Pd$_{6}$IrMn in Fm-3m by ML-DFT-r2SCAN => E$_{form}$ -0.11 eV atom⁻¹
LiY2Rh2 in P4/mbm by ML-DFT-r2SCAN => E$_{form}$ -0.60 eV atom⁻¹
Mo$_{6}$Sn$_{2}$Mg$_{3}$ in I4/mmm by ML-r2SCAN+U => E$_{form}$ 0.03 eV atom⁻¹
GaAl$_{2}$P$_{3}$ in I-4m2 by ML-DFT-r2SCAN => E$_{form}$ -0.66 eV atom⁻¹
Ru$_{48}$Re$_{15}$Ga in Fmm2 by ML-DFT-r2SCAN => E$_{form}$ -0.04 eV atom⁻¹
Ag$_{8}$Cu$_{2}$InAl$_{9}$ in C2/m by ML-DFT-r2SCAN => E$_{form}$ -0.04 eV atom⁻¹
Sc$_{2}$CuS$_{4}$ in Fd-3m by ML-DFT-r2SCAN => E$_{form}$ -1.61 eV atom⁻¹
La3MnSb in Pm-3m by ML-r2SCAN+rVV10 => E$_{form}$ -0.54 eV atom⁻¹